Surrogate-model predictions

Crystal	Theory	Remark	Result
scandium(0001) deposited on aluminum phosphate (10−12) (berlinite type)	surrogate r2SCAN+rVV10	this method failed a lab check: a work of adhesion's change between two substrates	interfacial cleavage energy 2.09 J m-2
ruthenium dioxide (101) [P4_2/mnm]/silver indium sulfide (110) [I-42d]	surrogate r2SCAN+rVV10	this method failed a lab check: work of separation	work of separation (WoS) 0.8 J m-2
niobium-tin(111) [Pm-3n]/titanium digermanide (010) [Fddd]	surrogate r2SCAN+rVV10	-	work of separation (WoS) 3.25 J m-2
I4/mcm Ir3Si(001) on Pnma NaMgF3(010)	surrogate r2SCAN+rVV10	this method failed a lab check: work of separation	work of separation (WoS) 0.83 J m-2
zinc germanium phosphide (100) [I-42d]/magnesium telluride (11-20) [P6_3mc]	surrogate r2SCAN+rVV10	-	work of separation (WoS) 0.79 J m-2
P6/mmm VB2(10-11) on P6/mmm NbB2(11-20)	surrogate r2SCAN+rVV10	-	work of separation (WoS) 3.55 J m-2
magnesium diboride (10-10) [P6/mmm]/NbGa3(101) [I4/mmm]	surrogate r2SCAN+rVV10	-	work of separation (WoS) 3.42 J m-2
palladium monotelluride (10-10) [P6_3/mmc]/antimony selenide (100) [Pnma]	surrogate r2SCAN+rVV10	this method failed a lab check: work of separation	work of separation (WoS) 0.36 J m-2